Values estimated by a neural network for materials that may not exist.

Compound & Functional & Remark & Result \\
\hline
Cmm2 V$_{2}$MoO$_{8}$(010)/I4/mmm Na$_{2}$HgO$_{2}$(001) heterojunction & ML-r2SCAN+rVV10 with HSE06 band edges & - & valence band offset of V$_{2}$MoO$_{8}$ with respect to Na$_{2}$HgO$_{2}$ -1.27 eV \\
P2$_{1}$/m Bi$_{2}$In$_{4}$S$_{9}$(101)/C2/m Ga$_{2}$O$_{3}$(100) heterojunction & ML-r2SCAN+rVV10 with HSE06 band edges & - & valence band offset of Bi$_{2}$In$_{4}$S$_{9}$ with respect to Ga$_{2}$O$_{3}$ 2.04 eV \\
Fddd Sc$_{2}$Se$_{3}$(001)/R-3m NaScO$_{2}$(0001) heterojunction, lattice match 2 & ML-r2SCAN+rVV10 with HSE06 band edges & - & valence band offset of Sc$_{2}$Se$_{3}$ with respect to NaScO$_{2}$ 1.31 eV \\
I-42d CuBS$_{2}$(103)/P4$_{2}$/mnm GeO$_{2}$(101) heterojunction & ML-r2SCAN+rVV10 with HSE06 band edges & - & valence band offset of CuBS$_{2}$ with respect to GeO$_{2}$ 2.48 eV \\
C2/m Y$_{2}$Si$_{2}$O$_{7}$(110)/F-43m TaRuSb(110) heterojunction & ML-r2SCAN+rVV10 with HSE06 band edges & - & valence band offset of Y$_{2}$Si$_{2}$O$_{7}$ with respect to TaRuSb -4.10 eV \\
Fm-3m NaCl(100)/F-43m AlAs(110) heterojunction & ML-r2SCAN+rVV10 with HSE06 band edges & - & valence band offset of NaCl with respect to AlAs -3.56 eV \\
P21/c SrNb2O6(011) on Pnna GeAsSe(001) & ML-r2SCAN+rVV10 with HSE06 band edges & - & valence band offset of SrNb$_{2}$O$_{6}$ with respect to GeAsSe -0.83 eV \\
I-42d MgGeAs2(100) on P-4m2 AlInP2(100) [zincblende (110)], fit 2 & ML-r2SCAN+rVV10 with HSE06 band edges & - & valence band offset of MgGeAs$_{2}$ with respect to AlInP$_{2}$ 0.53 eV \\
Fm-3m CaS(100)/I-4 InPS$_{4}$(100) heterojunction & ML-r2SCAN+rVV10 with HSE06 band edges & - & valence band offset of CaS with respect to InPS$_{4}$ 1.83 eV \\
Aea2 Si$_{2}$CN$_{4}$(100)/P4/nmm BiOF(001) heterojunction & ML-r2SCAN+rVV10 with HSE06 band edges & - & valence band offset of Si$_{2}$CN$_{4}$ with respect to BiOF 1.15 eV \\
Fd-3m Ca$_{2}$Nb$_{2}$O$_{7}$(110)/Fddd Sc$_{2}$Se$_{3}$(001) heterojunction & ML-r2SCAN+rVV10 with HSE06 band edges & - & valence band offset of Ca$_{2}$Nb$_{2}$O$_{7}$ with respect to Sc$_{2}$Se$_{3}$ -1.74 eV \\
P-4m2 AlInP2(112) [zincblende (110)] on Pnma Cd2Si(100) & ML-r2SCAN+rVV10 with HSE06 band edges & - & valence band offset of AlInP$_{2}$ with respect to Cd$_{2}$Si -0.60 eV \\
P2$_{1}$ Te$_{2}$O$_{5}$(001)/P-3m1 Tm$_{2}$O$_{2}$S(0001) heterojunction & ML-r2SCAN+rVV10 with HSE06 band edges & 4f levels left out & valence band offset of Te$_{2}$O$_{5}$ with respect to Tm$_{2}$O$_{2}$S -1.78 eV \\
Fm-3m Li$_{2}$S(111)/Pnma SrCaSn(100) heterojunction & ML-r2SCAN+rVV10 with HSE06 band edges & - & valence band offset of Li$_{2}$S with respect to SrCaSn -3.26 eV \\
P6$_{3}$/mmc CuScO$_{2}$(11-22)/P6$_{3}$/mmc InSe(0001) heterojunction & ML-r2SCAN+rVV10 with HSE06 band edges & - & valence band offset of CuScO$_{2}$ with respect to InSe 0.36 eV \\
P2/c NiWO4(120) on P63/mmc WSe2(0001) & ML-r2SCAN+rVV10 with HSE06 band edges & - & valence band offset of NiWO$_{4}$ with respect to WSe$_{2}$ -2.56 eV \\
Fm-3m KF(100)/Pca2$_{1}$ ZrO$_{2}$(110) heterojunction & ML-r2SCAN+rVV10 with HSE06 band edges & - & valence band offset of KF with respect to ZrO$_{2}$ -2.84 eV \\
Pnma Ca2Sn(001) on Fm-3m NiO(100) & ML-r2SCAN+rVV10 with HSE06 band edges & - & valence band offset of Ca$_{2}$Sn with respect to NiO 2.64 eV \\
Cmc2$_{1}$ Ag$_{2}$GeS$_{3}$(100)/F-43m ZnS(110) heterojunction & ML-r2SCAN+rVV10 with HSE06 band edges & - & valence band offset of Ag$_{2}$GeS$_{3}$ with respect to ZnS 0.33 eV \\
Fm-3m NaCl(100)/Pmc2$_{1}$ AlGaN$_{2}$(100) [wurtzite (11-20)] heterojunction & ML-r2SCAN+rVV10 with HSE06 band edges & - & valence band offset of NaCl with respect to AlGaN$_{2}$ -2.68 eV \\
I4/mmm Cs$_{2}$HgO$_{2}$(001)/P2/c MgWO$_{4}$(110) heterojunction & ML-r2SCAN+rVV10 with HSE06 band edges & - & valence band offset of Cs$_{2}$HgO$_{2}$ with respect to MgWO$_{4}$ 3.96 eV \\
P2$_{1}$/m ZrS$_{3}$(001)/P-3m1 CaZn$_{2}$P$_{2}$(0001) heterojunction & ML-r2SCAN+rVV10 with HSE06 band edges & - & valence band offset of ZrS$_{3}$ with respect to CaZn$_{2}$P$_{2}$ -1.68 eV \\
I4$_{1}$/a CaMoO$_{4}$(112)/Pnma SrZrO$_{3}$(001) heterojunction & ML-r2SCAN+rVV10 with HSE06 band edges & - & valence band offset of CaMoO$_{4}$ with respect to SrZrO$_{3}$ -0.85 eV \\
P2$_{1}$/c Pb$_{2}$O$_{3}$(10-1)/R-3m RbLuS$_{2}$(10-14) heterojunction & ML-r2SCAN+rVV10 with HSE06 band edges & - & valence band offset of Pb$_{2}$O$_{3}$ with respect to RbLuS$_{2}$ -0.83 eV \\
P3$_{1}$21 GeO$_{2}$(10-10)/R-3m Ba$_{3}$V$_{2}$O$_{8}$(0001) heterojunction & ML-r2SCAN+rVV10 with HSE06 band edges & - & valence band offset of GeO$_{2}$ with respect to Ba$_{3}$V$_{2}$O$_{8}$ -1.06 eV \\
I4/mmm La$_{2}$O$_{2}$Te(102)/Fm-3m CaSe(100) heterojunction & ML-r2SCAN+rVV10 with HSE06 band edges & - & valence band offset of La$_{2}$O$_{2}$Te with respect to CaSe 0.70 eV \\
P4$_{2}$/mnm CoF$_{2}$(100)/F-43m BeS(110) heterojunction & ML-r2SCAN+rVV10 with HSE06 band edges & - & valence band offset of CoF$_{2}$ with respect to BeS -1.35 eV \\
P4$_{2}$/mnm GeO$_{2}$(101)/P4bm Sr$_{2}$TiSi$_{2}$O$_{8}$(100) heterojunction & ML-r2SCAN+rVV10 with HSE06 band edges & - & valence band offset of GeO$_{2}$ with respect to Sr$_{2}$TiSi$_{2}$O$_{8}$ 1.14 eV \\
P4mm BaTiO$_{3}$(210)/Fm-3m PbTe(100) heterojunction & ML-r2SCAN+rVV10 with HSE06 band edges & - & valence band offset of BaTiO$_{3}$ with respect to PbTe -2.50 eV \\
P-3m1 La2O2S(0001) on P-3m1 CaMg2Sb2(0001), fit 2 & ML-r2SCAN+rVV10 with HSE06 band edges & - & valence band offset of La$_{2}$O$_{2}$S with respect to CaMg$_{2}$Sb$_{2}$ -2.82 eV \\
Fm-3m PbTe(100) on Pm-3m SrTiO3(100) & ML-r2SCAN+rVV10 with HSE06 band edges & - & valence band offset of PbTe with respect to SrTiO$_{3}$ 2.53 eV \\
Pm-3m Na$_{3}$OCl(110)/P4/nmm PrOBr(001) heterojunction & ML-r2SCAN+rVV10 with HSE06 band edges & 4f levels left out & valence band offset of Na$_{3}$OCl with respect to PrOBr 3.60 eV \\